Estimates, from a fitted model

Table. ML-estimated band gap [eV].
CoCa4SbO8 = 2.20
Cs2Se (dicesium selenide) = 3.26
Cu1.7Ag0.3ZnSnSe4 (I-4) = 0.98
Zn0.56Mg0.44Ga2Se4 = 2.56
ZnFe2Ge0.16O3.84 = 1.77
Rb2CsCl3 = 8.16
Mg5Si2H3.4Li0.6O10 = 6.91
YbCsGeS4 = 2.32
NiCrSe2.4O1.6 (Pnma) = 0.60
SmKAs2S7 = 2.26
Cs2AgBiBr5.3I0.7 = 2.23
Er0.4La0.6H0.92I2 = 3.65
Ni3TePbO7 = 2.31
Cu0.96Ag0.04InTe2 = 0.97
Al2Bi2SrO7 (I4/mmm) = 3.53
TlBi0.75Hg0.25Te2 = 0.27